# Values estimated by a neural network for materials that may not exist

When Ti$_4$SrN$_2$Se [P$\bar{6}$m2, hexagonal] is calculated with ML-DFT-r2SCAN, the R at λ = 450 nm is 45.4 %.

When the holmium niobium boride HoNbB$_4$ [Pbam, orthorhombic] is calculated with ML-DFT-r2SCAN, the cohesion energy is 6.71 eV atom⁻¹.

We ran ML-DFT-r2SCAN on intermetallic Rh$_6$Cu$_5$Ga [Cmmm, orthorhombic] and found that its width of the hyperbolic frequency range is 0.000 eV.

We ran ML-DFT-r2SCAN on GeCo$_2$In$_4$ [R$\bar{3}$m, rhombohedral] and found that its Im ε$_{inter}$ at ħω = 1.25 eV is 29.3.

When MgGeS3 [C2/m] (at 300 K) is calculated with ML-r²SCAN+rVV10, the frequency at 90% cumulative lattice thermal conductivity is 143 cm-1.

We ran ML-DFT-r2SCAN on Be2GeSbSc2W2 [Amm2] and found that its Im ε$_{inter}$ at ħω = 0.75 eV is 25.8.

When RbPaSeO6 [Imma] is calculated with ML-r²SCAN shifted to the HSE06 gap, the index of refraction along c at a wavelength of 589 nm is 1.97.

When intermetallic MgPdRhZn [F$\bar{4}$3m, cubic] is calculated with ML-DFT-r2SCAN, the R at λ = 650 nm is 58.6 %.